Crystal & Symmetry & Method & Energy distance from the lowest conduction band to the next [eV] \\
\hline
CdLa$_2$O$_2$Te$_2$ & P4$_2$/nmc & ML-r²SCAN & 0.00 \\
S$_{32}$H$_{26}$O$_6$ & P-1 & ML-r2SCAN+rVV10 & 0.13 \\